ML-r2SCAN predicts that orthorhombic Zn2GeTe3 (Imm2) has a r2SCAN electronic dielectric constant of 12.
ML-DD-r2SCANH with spin-orbit coupling gives tetragonal ordered ZnTe0.8Se0.2 (I-4) an estimated bandgap energy of 2.3 eV.
ML-r2SCAN predicts that monoclinic In4HfS8 (P2) has a r2SCAN electronic dielectric constant of 6.3.
ML-r2SCAN+rVV10 gives single-layer BiOI on a Sn(100) electrode a Wad (unrelaxed) of 0.3 J m⁻².
ML-r2SCAN with hybrid band edges gives the SiGe–a-Ta0.8Si0.2O1.6 interface (remark: a learned potential made the glass; this method failed a lab check) a conduction band offset (Ta0.8Si0.2O1.6 relative to SiGe) of 1.2 eV.
ML-r2SCAN+rVV10 with HSE06 band edges predicts that anti-Ruddlesden-Popper Ca4P2O(001) grown on cubic ZnGa2O4(111) has a valence-band edge of Ca4P2O above that of ZnGa2O4 of 3.4 eV.
ML-r2SCAN+rVV10 gives amorphous Al82B15Ti3 oxide (remark: a learned potential made the glass) an energy of formation of -3.1 eV per atom.
ML-DD-RSH-CAM predicts that a vacancy on the antimony sublattice in monoclinic BiSbIr2S6 (P21/m) (remark: further charges may be stable) has a transition level ε(0/−) measured from the VBM of 0.1 eV.
ML-r2SCAN gives rhombohedral Cu3Al13O26H10 (R-3m) a hole effective mass mh* of 12 m0.
ML-HSE06 + spin-orbit coupling gives the interface of AlP0.625As0.375 with Ge0.875Si0.125 on GaSb(001) (remark: this method failed a lab check) a conduction-band edge of Si0.125Ge0.875 above that of AlAs0.375P0.625 of -0.2 eV.
ML-r2SCAN predicts that monoclinic Y2OSe2 (P21/c) has an electronic dielectric constant of 6.4.
ML-HSE06 gives monoclinic K4La2Ge3Se12 (C2) an estimated bandgap energy of 2.3 eV.
ML-r2SCAN+rVV10 predicts that monoclinic C12H20N4O12Bi4 (P21/m) has a me* of 1.9 m0.
ML-r2SCAN with HSE06 band edges gives a chlorine atom occupying an oxygen lattice site in tetragonal ordered Ba0.8Sr0.2O (I4/m) (remark: further charges may be stable) a transition level ε(+/0) measured from the VBM of 3.5 eV.
ML-r2SCAN gives a pair of Ti_Rh and Rh_Ti antisite defects in trigonal SrTi4Al10Rh14 (P-3m1) (charge: 0) an energy cost of swapping two nearby atoms of 1.6 eV.
ML-r2SCAN predicts that a NiSi contact on InP(001) has an interfacial energy σ of 1.2 J m⁻².
ML-r2SCAN+rVV10 with HSE06 band edges gives an iron atom occupying a gallium lattice site in tetragonal Ga2TeSe2 (I41md) (Δμ at the growth limit of lowest defect ΔHf) (remark: further charges may be stable) a midgap formation energy of 0.5 eV.
ML-r2SCAN+rVV10 gives amorphous Bi56Zr44 oxide (remark: a learned potential made the glass) an energy of formation of -2.4 eV per atom.
ML-r2SCAN+rVV10 with HSE06 band edges predicts that C2/c Pd5B2(201) on P-31m InSiTe3(0001) (remark: this method failed a lab check) has an electron Schottky barrier of 0.2 eV.
ML-r2SCAN gives Ba3CaIn2FePb5 (Immm) a Drude plasma energy ħΩ_p of 2.2 eV.
ML-r2SCAN+rVV10 with HSE06 band edges predicts that orthorhombic LaOS(201) grown on wurtzite-stannite Cu2MgSiSe4(010) has a valence-band edge of LaOS above that of Cu2MgSiSe4 of 0.3 eV.
ML-r2SCAN+rVV10 with HSE06 band edges predicts that Ag(111) on top of SnO2(101) has an electron Schottky barrier of -0.1 eV.
ML-r2SCAN predicts that the (110) monoclinic ordered Si0.5Sn0.5PtS3 surface (C2/m) has a VBM depth below vacuum of 5.8 eV.
ML-r2SCAN+rVV10 predicts that a pair of Ti_N and N_Ti antisite defects in monoclinic TiH7AgN9 (C2) (charge: 0) has an energy cost of swapping two nearby atoms of 4.4 eV.
ML-r2SCAN gives the (001) monoclinic La6CoPd2 surface (P21/c) a surface energy of 0.8 J m⁻².
ML-r2SCAN predicts that Co24OsPt23 (Cm) has an estimated bandgap energy of 0.0 eV.
ML-r2SCAN gives a Cr3Si contact on H-terminated diamond(111) an interfacial energy σ of 1.8 J m⁻².
ML-r2SCAN predicts that Y8TaCoIr2 (C2/m) has an estimated bandgap energy of 0.0 eV.
ML-r2SCAN gives a neutral N vacancy in Y3W2N6 (I4/mmm) (N-rich) a defect formation enthalpy ΔHf of 2.2 eV.
ML-HSE06 predicts that a nitrogen atom occupying a tellurium lattice site in orthorhombic ordered Cd3Sb2Te3.5Se2.5 (Pna21) (remark: further charges may be stable) has a transition level ε(0/−) measured from the VBM of 0.0 eV.
ML-r2SCAN+rVV10 predicts that rhombohedral ordered Mg0.5Cd0.5Te (R-3m) has a Drude plasma energy ħΩ_p of 1.7 eV.
ML-r2SCAN with HSE06 band edges gives a samarium atom occupying an yttrium lattice site in monoclinic Y2Mg3P4 (P2/m) (Δμ at the growth limit of lowest defect ΔHf) (remark: further charges may be stable) a midgap formation energy of 0.1 eV.